{"compound": "SrCu6Ga6", "space_group": "Immm", "method": "ML-r²SCAN", "cohesive energy [eV/atom]": 3.4}
{"compound": "Mg5Hf3", "space_group": "P4/mmm", "method": "ML-r²SCAN", "cohesive energy [eV/atom]": 3.5}